Estimates, from a fitted model

ML-estimated a-axis length [Å]
LaCl3O12 (P63/m) = 8.4
MnCO7N11H14 (I41md, #109) = 9.7
BaNdMnRuO6 (I4/mcm, #140) = 5.88
In2Se2S (P4/nmm, #129) = 5.44
Cd0.8Os0.2SiAs2 (P-4m2) = 7.1
Re0.28Ta0.72O3 (P4/nmm, #129) = 5.85
O4SbY (I41/a, #88) = 5.17
Ba3Bi (Fm-3m, #225) = 7.0
Pb2Bi2Se2O3 (P-3m1) = 3.99
Sr3ScNiIn6 (R-3c, #167) = 11.0
KAg2Co2Cl9 (R-3m, #166) = 7.8
Gd4.6CoMg0.4 (F-43m) = 12.0
Ta6Ga16Sn7 (Fm-3m, #225) = 7.0
LaPPt (I41md, #109) = 4.23
Ag6GeSeO8 (I41/amd, #141) = 7.3
MgH12Br2O6 (P321, #150) = 8.4